Machine-learning estimates, not calculations

ML-predicted r²SCAN+rVV10 gives Fm-3m HoTe(100) on P4/mmm SrNb4O6(001) an ideal work of separation (W_sep) of 1.67 J/m². ML-predicted r²SCAN+rVV10 gives indium (101) in contact with molybdenum diboride (01−12) (remark: this method has passed no lab check, and failed one on pairs that react) a separation work of 2.3 J/m². ML-predicted r²SCAN+rVV10 gives AgMg (110) in contact with B-terminated molybdenum diboride (0001) (remark: this method has passed no lab check, and failed one on pairs that react) a separation work of 2.53 J/m². ML-predicted r²SCAN+rVV10 predicts that the ScNi2 (100) (Fd-3m)/MgAg (110) (Pm-3m) interface has an ideal work of separation (W_sep) of 2.68 J/m². ML-predicted r²SCAN+rVV10 gives I-42d CuAlS2(101) on Fm-3m KCl(100) an ideal work of separation (W_sep) of 0.31 J/m². ML-predicted r²SCAN+rVV10 gives the magnesium orthosilicate (100) (Pnma)/dicalcium silicide (100) (Pnma) interface an ideal work of separation (W_sep) of 1.38 J/m². ML-predicted r²SCAN+rVV10 gives the YZn (111) (Pm-3m)/chromia (0001) (R-3c) interface (remark: this method failed a lab check: work of separation) an ideal work of separation (W_sep) of 4.16 J/m². ML-predicted r²SCAN+rVV10 predicts that the LaZn (110) (Pm-3m)/copper gallium sulfide (110) (I-42d) interface (remark: this method failed a lab check: work of separation) has an ideal work of separation (W_sep) of 1.9 J/m². ML-predicted r²SCAN+rVV10 predicts that the titanium monoxide (20-1) (C2/m)/Ba2ZrO4 (001) (I4/mmm) interface (remark: this method failed a lab check: work of separation) has an ideal work of separation (W_sep) of 1.33 J/m². ML-predicted r²SCAN+rVV10 gives Ca(001) on YTaO4(010) (M′-fergusonite structure) (remark: this method failed a lab check: a work of adhesion's change between two substrates) a separation work of 1.05 J/m². ML-predicted r²SCAN+rVV10 gives the hafnium carbide (100) (Fm-3m)/copper antimony disulfide (100) (Pnma) interface (remark: this method failed a lab check: work of separation) an ideal work of separation (W_sep) of 1.11 J/m². ML-predicted r²SCAN+rVV10 predicts that the trinickel silicide (100) (Pm-3m)/germanium dioxide (10-11) (P3121) interface (remark: this method failed a lab check: work of separation) has an ideal work of separation (W_sep) of 2.6 J/m². ML-predicted r²SCAN+rVV10 gives the niobium digermanide (0001) (P6222)/cobalt (0001) (P63/mmc) interface an ideal work of separation (W_sep) of 3.76 J/m². ML-predicted r²SCAN+rVV10 predicts that Fm-3m LaSe(100) on I4/mcm W5Si3(100) has an ideal work of separation (W_sep) of 2 J/m². ML-predicted r²SCAN+rVV10 gives the titanium disilicide (001) (Fddd)/cesium fluoride (110) (Fm-3m) interface (remark: this method failed a lab check: work of separation) an ideal work of separation (W_sep) of 0.95 J/m². ML-predicted r²SCAN+rVV10 gives the diplatinum silicide (100) (I4/mmm)/NbAu2 (10-10) (P6/mmm) interface an ideal work of separation (W_sep) of 4 J/m².